Ru5Si2 (space group I41/amd) | ML-r2SCAN | ΔEf: -0.27 eV atom⁻¹
orthorhombic Y₂HfO₅ (space group #63) | ML-r²SCAN+rVV10 | ΔEf: -3.86 eV atom⁻¹
tetragonal SrIrRhSi₂ (space group #119) | ML-r2SCAN | ΔEf: -0.98 eV atom⁻¹
Na6Hf2SnP6O24 (space group P-3) | ML-r2SCAN | ΔEf: -2.65 eV atom⁻¹
monoclinic TaCr₃FeIr (space group #4) | ML-r2SCAN | ΔEf: -0.04 eV atom⁻¹
tetragonal SrLa₃Pd₁₂ (space group #123) | ML-r2SCAN | ΔEf: -0.71 eV atom⁻¹
rhombohedral CsLiTh₅Sb₆ (space group #160) | ML-r²SCAN+rVV10 | ΔEf: -0.99 eV atom⁻¹
KCsSrCl4 (space group Imma) | ML-r²SCAN+rVV10 | ΔEf: -2.52 eV atom⁻¹